{"formula": "SrThCo3Cu5Si4", "sg": "I-4m2", "xc": "ML-r2SCAN", "bulk over shear modulus": 1.85}
{"formula": "YCrOTe₂", "sg": "C2/m, monoclinic", "xc": "ML-r2SCAN", "bulk over shear modulus": 2.08}